Q: What does ML-DFT-r2SCAN give for VNiAu in I4mm, No. 107?
A: The shear modulus is 58 GPa.

Q: What does ML-DFT-r2SCAN give for Lu₃ZrAl₄ in Pmm2, No. 25?
A: The shear modulus is 54 GPa.

Task: estimate the ML-DFT-r2SCAN result for Ga₈Si in Imma, No. 74.
Answer: shear modulus 14.6 GPa

Task: estimate the ML-DFT-r2SCAN result for BaPd₃Ga₂ in P6/mmm, No. 191.
Answer: shear modulus 47.2 GPa